Estimates for ideal, clean interfaces

ML-r2SCAN+rVV10 predicts that Fd-3m HfMo2(110) on Im-3m W(100) has a separation work of 5.81 J m⁻².

ML-r2SCAN+rVV10 gives the Pt₆Si₅(001)/CsAgO(101) interface (remark: this method failed a lab check: work of separation) a separation work of 0.64 J m⁻².

ML-r2SCAN+rVV10 gives the Sb(0001)/LaCuO₃(011̄2) interface a separation work of 1.79 J m⁻².

ML-r2SCAN+rVV10 gives the Ti₃SiC₂(0001)/SrMg₂Sb₂(0001) interface (remark: this method failed a lab check: work of separation) a separation work of 2.08 J m⁻².

ML-r2SCAN+rVV10 gives the TbTe(100)/V₂AlC(101̄0) interface a separation work of 1.25 J m⁻².

ML-r2SCAN+rVV10 predicts that I4/mcm Ta5Si3(110) on P6/mmm SrAg5(11-21) has a separation work of 2.55 J m⁻².

ML-r2SCAN+rVV10 gives the TiAl₃(112)/TbHg(110) interface a separation work of 2.39 J m⁻².

ML-r2SCAN+rVV10 gives the PtSe₂(0001)/Hf₅Te₄(110) interface a separation work of 0.74 J m⁻².

ML-r2SCAN+rVV10 gives the Cu₁₅Si₄(100)/ThSe(100) interface a separation work of 2.06 J m⁻².

ML-r2SCAN+rVV10 predicts that the LiGa(111)/Ti₃InN(111) interface has a separation work of 1.92 J m⁻².

ML-r2SCAN+rVV10 predicts that Amm2 KNbO3(100) on F-43m VFeSb(100) has a separation work of 1.21 J m⁻².

ML-r2SCAN+rVV10 predicts that the NbB₂(0001)/Pt₂Si(100) interface has a separation work of 4.73 J m⁻².

ML-r2SCAN+rVV10 predicts that Pm-3m ZrIr3(111) on I4/mcm W5Si3(101) has a separation work of 5.11 J m⁻².

ML-r2SCAN+rVV10 predicts that the Mo₂N(100)/ErAs(100) interface has a separation work of 2.27 J m⁻².

ML-r2SCAN+rVV10 gives the ScSb(100)/InGaAs₂(001) [zincblende (100)] interface (remark: this method failed a lab check: work of separation) a separation work of 1.27 J m⁻².

ML-r2SCAN+rVV10 predicts that the TiN(100)/RbHoSe₂(0001) interface (remark: this method failed a lab check: work of separation) has a separation work of 0.24 J m⁻².

ML-r2SCAN+rVV10 predicts that the TiSi₂(001) [Cmcm]/Ni₃B(001) interface has a separation work of 4.16 J m⁻².

ML-r2SCAN+rVV10 predicts that the Be(0001)/BiScO₃(010) interface (remark: this method failed a lab check: work of separation) has a separation work of 2.21 J m⁻².

ML-r2SCAN+rVV10 predicts that the ZnTe(110)/Na₃OCl(110) interface has a separation work of 0.99 J m⁻².

ML-r2SCAN+rVV10 gives the Ni₃N(101̄1)/SrCaSi(100) interface (remark: this method failed a lab check: work of separation) a separation work of 2.47 J m⁻².

ML-r2SCAN+rVV10 predicts that the Y₃Ge₄(001)/TaC(100) interface has a separation work of 1.55 J m⁻².

ML-r2SCAN+rVV10 predicts that the Fe(110)/NiSb(101̄0) interface has a separation work of 2.33 J m⁻².

ML-r2SCAN+rVV10 gives Pm-3m ZrRu(111) on Fm-3m TaC(100) a separation work of 3.29 J m⁻².

ML-r2SCAN+rVV10 predicts that the Co₂B(101)/TaP(001) interface has a separation work of 5.22 J m⁻².